formula & space group & system & method & remark & result \\
\hline
K3Mg2AsO6 & C2/m, No. 12 & (11-1)-oriented surface & ML-r2SCAN & - & surface formation energy 0.52 J/m^2 \\
CuZn(110) on CrB-structured NbB(111) & - & - & ML-r2SCAN+rVV10 & this method failed a lab check & work of separation (WoS) 3.35 J/m^2 \\
P-4m2 InGaAs2(100) [zincblende (110)]/I4/mmm Ca4P2O(001) interface & - & - & ML-r2SCAN+rVV10 & this method failed a lab check & work of interfacial separation 0.70 J/m^2 \\
amorphous W62Hf32Zr6 oxide & - & - & ML-r2SCAN with HSE06's shift & a learned potential made the glass; this method failed a lab check & estimated Tauc gap energy E_T 4.17 eV \\
RhH3 & Cmcm, No. 63 & (111)-oriented surface & an ML model of the study of adsorption in HSE06 (starting from r2SCAN's structures) & - & H adsorption energy (HSE06) -0.29 eV \\
Zr2NbC & P63/mmc, No. 194 & (0001)-oriented surface & an ML model of the study of adsorption in HSE06 (starting from r2SCAN's structures) & - & Cl adsorption energy (HSE06) -3.15 eV \\
crystalline IrC on amorphous Al2O3 & - & - & ML-r2SCAN & a learned potential made the glass; this method failed a lab check & eWF 4.73 eV \\
CdTa2SiP4 & I-42m, No. 121 & - & ML-r2SCAN+rVV10 & - & estimated band gap E_g 0.00 eV \\
TiSe on c-BN(001) & - & - & ML-r2SCAN with HSE06 band edges & this method failed a lab check & electron Schottky barrier 3.25 eV \\
UCrH14C17O9 & Cmc21, No. 36 & - & ML-G0W0 with spin-orbit coupling & - & estimated band gap E_g 4.45 eV \\
Ga3SbAs2 & I-4m2, No. 119 & - & ML-r2SCAN & - & low-frequency dielectric constant 14.9 \\
CsSnAs & P63mc, No. 186 & - & ML-r2SCAN & - & κ_L (avg., isotopically pure, 300 K, r2SCAN-BTE) 2.31 W/(m K) \\
magnesium pyrovanadate & Fdd2, No. 43 & Mg–V antisite pair, charge: 0 & ML-r2SCAN & - & close anti-site pair energy 3.06 eV \\
TbNi2Ge2 & I4/mmm & - & ML-r2SCAN & 4f levels left out & estimated band gap E_g 0.00 eV \\
amorphous (Nb2O5)0.429(TeO2)0.271(GeO2)0.226(Bi2O3)0.075 & - & - & ML-r2SCAN & a learned potential made the glass & static k value 21.2 \\
Sc3NiC4 & C2/m, No. 12 & (001)-oriented surface & ML-RPBE & - & E_ad of H using RPBE -0.54 eV \\
GaIrSe3 & C2/m & neutral Ir vacancy, Ir-rich & ML-r2SCAN & - & formation energy E_f 2.23 eV \\
I4/mmm Cs2HgO2(001) on I-43d Bi4Si3O12(110) & - & - & ML-r2SCAN+rVV10 with HSE06 band edges & - & valence band lineup (Cs2HgO2 measured from Bi4Si3O12) 1.54 eV \\
Sr2ZnAsP & Cmc21, No. 36 & - & ML-r2SCAN and r2SCAN+rVV10 & - & low-frequency dielectric constant 16.3 \\
PdTe2 contact to single-layer PtSe2 & - & - & ML-r2SCAN+rVV10 with HSE06 band edges & this method failed a lab check & electron Schottky barrier 0.75 eV \\
R-3m As(0001)/I4/mmm Ba2SnO4(001) interface & - & - & ML-r2SCAN+rVV10 & this method failed a lab check & work of interfacial separation 0.33 J/m^2 \\
AgInGeSe4 & I-4, No. 82 & - & ML-r2SCAN & - & electronic dielectric permittivity ε_el (r2SCAN meta-GGA) 7.44 \\
NbMoMgHf3 & P4mm, No. 99 & (001)-oriented surface & ML-r2SCAN & - & surface formation energy 1.05 J/m^2 \\
V2H on O-terminated diamond(110) & - & - & ML-r2SCAN with HSE06 band edges & this method failed a lab check & electron Schottky barrier 3.14 eV \\